Values estimated by a neural network for materials that may not exist.

amorphous Mg0.7Hf0.3O1.3 on an InGaAs2 substrate; ML-r²SCAN with hybrid band edges (remark: a learned potential made the glass; this method failed a lab check); electron barrier 2.67 eV
Ba2Pt3P (barium platinum phosphide) (space group No. 69); ML-DFT-r2SCAN; plasma frequency 2.60 eV
Os(0001) on top of SnO2(100); ML-r²SCAN+rVV10 with HSE06 band edges; electron barrier 0.17 eV
BiYSe3 (space group Pnma); ML-r²SCAN, quasi-harmonic to first order; mean linear thermal expansion at 300 K by r2SCAN 12.0 10⁻⁶/K
SrP10 (strontium phosphide) (space group No. 36), arsenic dopant on a phosphorus site, in the growth that favours it most; ML-r²SCAN with HSE06 band edges (remark: further charges may be stable); formation energy with Fermi level in mid gap 0.02 eV
Cu(111) on TiB(101) (FeB structure); ML-r²SCAN+rVV10 (remark: this method failed a lab check); work of separation 3.45 J/m²
Ra3TiTa4O15 (radium titanium tantalum oxide) (space group No. 7); ML-DFT-r2SCAN; hole mass 3.6 m_e
Si21.6Sc10.2Mg7.5O50.4N10.3 glass; ML-DFT-r2SCAN (remark: a learned potential made the glass); estimated gap with tail states 3.45 eV
Hf3TaTi2RuN2 (space group No. 31); ML-DFT-r2SCAN; formation energy -1.09 eV per atom
Se18F12N6 (space group No. 2); ML-r²SCAN+rVV10; electron effective mass 0.88 electron masses
Ti5N6 (titanium nitride) (space group No. 12), (001) facet; ML-DFT-PBEsol; surface energy 1.56 J/m²
Ti4AlSnN2 (titanium aluminum tin nitride) (space group No. 1), (102) facet; ML-DFT-PBEsol; surface energy 1.71 J/m²
Ba-Au-Zn compound Ba8AuZn2 (space group No. 12), (001) facet; ML-RPBE; adsorption energy of H by RPBE -0.51 eV
amorphous Al48Mg21Y16Ti15 oxide; ML-DFT-HSE06 (remark: a learned potential made the glass); estimated gap with tail states 4.67 eV
ReFeF4 (rhenium iron fluoride) (space group No. 65); ML-r²SCAN+U; formation energy -2.08 eV per atom
Sr7Cr5Mo14N34 (strontium chromium molybdenum nitride) (space group No. 65); ML-DFT-HSE06; estimated band gap 0.00 eV
W(100) (Pm-3n) on a SnSe(010) (Cmcm) substrate; ML-r²SCAN+rVV10 with HSE06 band edges (remark: this method failed a lab check); electron barrier 0.05 eV
KAlF4(001) (P4/mbm)/Cu(100) (Fm-3m) interface, fit 2; ML-r²SCAN+rVV10 (remark: this method failed a lab check); work of separation 0.25 J/m²
AgGaSiS4 (space group I-4), Mg on Ga's site; ML-r²SCAN with HSE06 band edges (remark: further charges may be stable); transition level above valence band (0/-1) 0.61 eV
Ga(010) on top of Y2Si2O7(111); ML-r²SCAN+rVV10 with HSE06 band edges; electron barrier 2.40 eV
amorphous Ni61Hf25B14; ML-DFT-r2SCAN (remark: a learned potential made the glass); formation energy -0.36 eV/atom
Pt3Ga on diamond(001); ML-DFT-r2SCAN; interface energy 4.04 J/m²
V3Si in contact with H-terminated diamond(100); ML-DFT-r2SCAN; interface energy 2.56 J/m²
Mo (space group P63/mmc), dilute Se solute; ML-DFT-r2SCAN; heat of solution from its element 1.34 eV
Si25.2Sr16.1O43.5N15.3 glass; ML-r²SCAN+rVV10 (remark: a learned potential made the glass); density 3.50 g/cm³
Si0.03125Ge0.96875/In0.25Al0.75P on GaAs(001); ML-HSE06 + SOC (remark: this method failed a lab check); electron barrier from the first layer into the second -0.14 eV
SrHg(110) (Pm-3m)/FeS2(100) (Pa-3) interface; ML-r²SCAN+rVV10 (remark: this method failed a lab check); work of separation 1.45 J/m²
amorphous Ta72W15Ti13 oxide; ML-r²SCAN+rVV10 (remark: a learned potential made the glass); Young's modulus 81 GPa
Ba2Cu2ThS5 (barium copper thorium sulfide) (space group No. 12); ML-r²SCAN+rVV10; mean lattice thermal conductivity with one isotope of each element at 300 K by the Boltzmann equation in r2SCAN 2.31 W/(m K)
BaNdAgSe3 (space group Cmcm), Se vacancy; ML-DD-RSH-CAM (remark: further charges may be stable; 4f levels left out); transition level above valence band (+1/0) 1.49 eV
Na6CeHfMg4O11 (space group No. 2); ML-DFT-r2SCAN; hole mass 5.1 m_e
Fm-3m Au(111) on Pmc21 InGaN2(010) [wurtzite (10-10)]; ML-r²SCAN+rVV10 (remark: this method failed a lab check); work of separation 1.85 J/m²